Estimates, from a fitted model

Keep in mind that the ML-estimated resistivity of ZrPTe is 87 μΩ cm.
Keep in mind that the ML-estimated resistivity of Y2PPb is 64 μΩ cm.
Keep in mind that the ML-estimated resistivity of SrIr2Bi2 is 27.3 μΩ cm.